Machine-learning estimates, not calculations

[estimated r²SCAN+rVV10] Zr5Te4(110)/LaRu2(100) junction: work of separation (WoS) = 1.85 J/m2
[estimated r²SCAN+rVV10] TiC(100)/YF3(010) junction (remark: this method failed a lab check: work of separation): work of separation (WoS) = 0.44 J/m2
[estimated r²SCAN+rVV10] P-3m1 Ta2C(01-11) on P4/mmm BaNb7O9(001): work of separation (WoS) = 1.95 J/m2
[estimated r²SCAN+rVV10] SiTe2(10-10)/PbTi3O7(001) junction (remark: this method failed a lab check: work of separation): work of separation (WoS) = 0.38 J/m2
[estimated r²SCAN+rVV10] YNiBi(110)/CuCl(110) junction: work of separation (WoS) = 1.22 J/m2
[estimated r²SCAN+rVV10] Pt(100)/Cd(10-11) junction: work of separation (WoS) = 3.81 J/m2
[estimated r²SCAN+rVV10] Ba3SnO(110)/orthorhombic CaSnO3(001) junction (remark: this method failed a lab check: work of separation): work of separation (WoS) = 0.97 J/m2
[estimated r²SCAN+rVV10] I4/mcm Hf2Ge(112) on R3m InSe(0001) (remark: this method failed a lab check: work of separation): work of separation (WoS) = 1.66 J/m2